Neural-network predictions for possibly hypothetical materials (not first-principles results)

With ML-r2SCAN, we obtain for amorphous Ta93Ti7 oxynitride with 24% N (remark: a learned potential made the glass) a formation energy E_f of -2.29 eV/atom.
Calculations on a-Y₀.₅₂Si₀.₃₉Ta₀.₀₉O₁.₇₈ with ML-r2SCAN (remark: a learned potential made the glass) yield a formation energy E_f of -3.40 eV/atom.
With ML-r2SCAN+D3, we obtain for a-Ge₀.₁₈Si₀.₁Sb₀.₂Se₀.₅₂ (remark: a learned potential made the glass) a formation energy E_f of -0.18 eV/atom.
Calculations on amorphous (Ta₂O₅)₀.₂₉₁(Al₂O₃)₀.₂₈₃(SiO₂)₀.₄₂₅ with ML-r2SCAN (remark: a learned potential made the glass) yield a formation energy E_f of -2.99 eV/atom.
Calculations on a-Sr₀.₄₁Al₀.₃₄Si₀.₂₅O₁.₄₂ with ML-r2SCAN (remark: a learned potential made the glass) yield a formation energy E_f of -3.18 eV/atom.
Calculations on amorphous silicon yttrium oxynitride (Y/(Si+Y) = 0.08, N/(N+O) = 0.14) with ML-r2SCAN (remark: a learned potential made the glass) yield a formation energy E_f of -2.65 eV/atom.
With ML-r2SCAN+D3, we obtain for amorphous P34Si16Te4Ga46 (remark: a learned potential made the glass) a formation energy E_f of -0.57 eV/atom.
Calculations on a-Si₀.₀₄As₀.₂₉Se₀.₅₅S₀.₁₂ with ML-r2SCAN+D3 (remark: a learned potential made the glass) yield a formation energy E_f of -0.07 eV/atom.